{"compound": "Mg₂CoO₃", "space_group": "P-3m1", "system": "neutral v_O", "method": "ML-r2SCAN+U", "M_tot(with vacancy) − M_tot(pristine) [μB]": 0.003}